## non-crystalline La–Al–Si–O (18.1 at.% La, 12.7 at.% Al, 7.7 at.% Si and 61.5 at.% O)
an ML model of a learned potential results
density (d): 4.62 g/cm3